Machine-learning estimates, not calculations

| Formula | Symmetry | System | Method | Binding energy (positive if they attract) (B_Hf(-1) + Sc_Hf(-1) → B_Hf–Sc_Hf(-2)) [eV] |
|---|---|---|---|---|
| polar orthorhombic HfO$_2$ | Pca2$_1$ | B$_\text{Hf}$–Sc$_\text{Hf}$ complex | estimated HSE06 | 0.02 |